Estimated by a model fitted to DFT

| Crystal | Method | W$_{sep}$ [J m⁻²] |
|---|---|---|
| I4/mcm copper dialuminide (211) on a P$\bar{6}$m2 tantalum nitride (10$\bar{1}$1) substrate | ML-estimated r²SCAN+rVV10 | 3.59 |